Surrogate-model predictions

Q: What does ML-estimated HSE06 give for Cu on Hf's site next to interstitial Cu in monoclinic HfO2 [P21/c] (remark: shallow levels aren't counted)?
A: The transition level above valence band (-2/-4) is 5.58 eV.